Approximate values from a learned model (not simulated directly).

F₆InNa₃ [P2₁/c, no. 14] by ML-DFT-r2SCAN => strongest infrared line 433 cm-1